We used a machine-learned model to estimate what the named method would give for every value below; these are not calculations or measurements. Some random noise has been added.

The entry for a niobium–selenium defect pair (Nb_i–Se_C) in C (Fd-3m) records the surrogate HSE06 pairing energy (positive = bound) for neutral defects as about 1.8 eV.
Our surrogate HSE06 estimate of the pairing energy (neutral defects, positive means attraction) for the Ba_Ge-Pd_Si complex in zincblende Si0.5Ge0.5 (ordered alloy structure) is 2.1 eV.
For Mo on the Ti site paired with Fe at an interstitial site (Mo_Ti–Feᵢ) in anatase TiO₂, surrogate HSE06 gives the Eb (positive = bound) for neutral defects as about 1.95 eV.
The surrogate r2SCAN+rVV10 data give the work of adhesion (energy per area to part the interface into relaxed surfaces, leaving the impurity where the energy is lower) for Ru(0001) bonded to baryte-type BaSO4(100) with 2.6 N atoms per square nanometre in between (remark: this method failed a lab check: a work of adhesion's change between two substrates) as 0.5 J m⁻².
Density functional theory with surrogate HSE06 puts the binding energy (positive if they attract) (between neutral defects) for the H interstitial next to a substitutional Br impurity at the Sb site in GaSb at 1.9 eV.
The short answer is that the surrogate HSE06 binding energy (positive if they attract) (between neutral defects) for the Cl_{S}–Wᵢ complex in tungstenite (WS₂) (P6₃/mmc) is -0.1 eV.
